Machine-learning estimates for real and hypothetical materials

compound  symmetry  theory  remark  result
Li3Cu4Si2  #121  ML-r2SCAN  -  resistivity at 300 K 9 μΩ cm
amorphous Hf81Ti19 oxide  -  ML-r2SCAN+rVV10  a learned potential made the glass  density 8.6 g/cm³
Ge(TeO3)2  #14  ML-r2SCAN  without LO-TO splitting  highest zone-center phonon 788 cm-1
ordered Na1.5Li0.5BeF4  #15  ML-PBEsol  -  electronic permittivity 2.0
amorphous B91Ba9 oxide  -  ML-r2SCAN with HSE06's shift  a learned potential made the glass; this method failed a lab check  estimated Tauc gap 7.3 eV
Li2S(110)/Ag2BaSnSe4(001) heterointerface  -  ML-r2SCAN+rVV10 with HSE06 band edges  -  valence offset (film less substrate) -1.8 eV
Fr2Pd3Se4  #69  ML-HSEsol  -  electronic permittivity 6.3
AgMg(110) on O-ended PdCoO2(0001) (delafossite structure)  -  ML-r2SCAN+rVV10  this method failed a lab check  work of separation 3.2 J/m²